{"formula": "interface of In0.1875Al0.5Ga0.3125As with Al0.625In0.375As on GaAs(110)", "xc": "ML-HSE06 + spin-orbit coupling", "remark": "this method failed a lab check", "valence band step from the second layer to the first layer [eV]": -0.03}
{"formula": "InGaAuY", "sg": "F-43m", "xc": "ML-r2SCAN meta-GGA", "ħω_p [eV]": 5.90}
{"formula": "non-crystalline In-Ga-Si-O (cation ratio In:Ga:Si = 53:26:21)", "xc": "ML-r2SCAN meta-GGA", "remark": "a learned potential made the glass", "static relative permittivity": 12.0}
{"formula": "Au(001) on KCl(110) (rock salt structure)", "xc": "ML-r2SCAN+rVV10 with HSE06 band edges", "electron Schottky barrier [eV]": 3.36}